Estimates only: a machine-learned model predicted what each named method would give, and no value below is a calculation or measurement. Some random noise has been added.

Surrogate HSE06 predicts the pair binding energy for one Pt atom in an interstitial position paired with substitutional Bi on the P site at nearest-neighbour distance in GaP (remark: all defects neutral) to be 0.60 eV.
Entry for the nearest-neighbour configuration of an interstitial Ti atom and a single Pt atom replacing B in zinc-blende BAs: surrogate HSE06 pair binding energy (neutral charge states, negative if unbound) = about 1.1 eV.
System: an interstitial H atom adjacent to one Co atom in an interstitial position in MoS2 (P63/mmc); functional: surrogate HSE06; binding energy (cost of moving the two defects far apart, all species neutral): 1.0 eV.
The surrogate HSE06 number for the defect-pair binding energy of the Mg_Ge substitutional defect directly beside a single Ge vacancy in rutile GeO2 (remark: all defects neutral) is about -0.6 eV.
Modelling the S-on-As substitution adjacent to an interstitial Cl atom in zinc-blende GaAs with surrogate HSE06, one finds that the defect-pair binding energy (all species neutral, positive for attraction) is 1.0 eV.
Surrogate HSE06 predicts the pair binding energy (neutral charge states, negative if unbound) for the first-neighbour pair formed by the Sb_Te substitutional defect and a single Ge atom replacing Te in monolayer MoTe2 to be 0.63 eV.
The defect-defect binding energy for a vacant Ga site next to the Mn_Ga substitutional defect in GaN (P63mc) (remark: all defects neutral), according to surrogate HSE06, is 1.8 eV.
Within surrogate HSE06, the binding energy (separated minus paired, all defects neutral) for the 1NN complex of a single Ba atom replacing B with the Na_i defect in BN (P63/mmc) comes to 5.3 eV.
For reference, the surrogate HSE06 pair stabilization energy (energy saved by combining two neutral defects into a neutral complex) for Si occupying one N site immediately neighbouring one Bi atom in place of a host B atom in cubic BN is 5.0 eV.
Evaluating the binding energy (cost of moving the two defects far apart, all species neutral) for the Ta-on-B substitution next to Si occupying one As site in zinc-blende BAs with surrogate HSE06 gives about 1.96 eV.
For C at a site normally held by La and substitutional F on the O site in adjacent positions in the rhombohedral LaAlO3 lattice, the neutral-pair binding energy at the surrogate HSE06 level of theory is 1.7 eV.
The table lists the surrogate HSE06 pairwise binding energy for wurtzite ZnO with C substituting for O sitting right next to an extra Ti atom between lattice sites (remark: all defects neutral) as 4.87 eV.
